Machine-learning estimates, not calculations

* F-43m NiMnSb(111) on P63/mcm Zr5Al3C(0001): ML-estimated r2SCAN+rVV10 work of separation 3.28 J/m²
* Ga(010) on top of ZnO(10−10): ML-estimated r2SCAN+rVV10 (remark: this method failed a lab check: a work of adhesion's change between two substrates) work of separation 1.52 J/m²
* KNdS2(0001)/SrGa4O7(110): ML-estimated r2SCAN+rVV10 work of separation 0.58 J/m²
* Co2MnGa(110)/BaAg5(0001): ML-estimated r2SCAN+rVV10 work of separation 2.34 J/m²
* I41/amd Mo2N(001) on Pm-3m HoMg(100): ML-estimated r2SCAN+rVV10 work of separation 2.99 J/m²
* Nb2AlC(0001)/InGaP2(112) [zincblende (110)]: ML-estimated r2SCAN+rVV10 (remark: this method failed a lab check: work of separation) work of separation 3.26 J/m²
* Ni(100)/BaNiO3(11-20): ML-estimated r2SCAN+rVV10 (remark: this method failed a lab check: work of separation) work of separation 2 J/m²
* WTe2(001)/Zr2N2S(0001): ML-estimated r2SCAN+rVV10 (remark: this method failed a lab check: work of separation) work of separation 0.59 J/m²